Output of a DFT surrogate for possibly hypothetical materials (not calculations):

* tetragonal C4H5ZnN2Se3 (space group P4/mmm): ML-r²SCAN+rVV10 average electron effective mass 3 m_0
* trigonal Zr9Po2V4 (space group P-3c1): ML-r²SCAN bulk resistivity at room temperature 236 μΩ cm
* amorphous Al0.8Sr0.2O1.02N0.25/4H-SiC interface: ML-r²SCAN with hybrid band edges (remark: a learned potential made the glass; this method failed a lab check) ΔE_c (Al0.8Sr0.2O1.02N0.25 minus 4H-SiC) 0.6 eV
* SrLa2Fe2O7 (space group I4/mmm), V on Fe's site: ML-r²SCAN with HSE06 band edges (remark: further charges may be stable) charge-state transition level (0/+1) referenced to the VBM 2.5 eV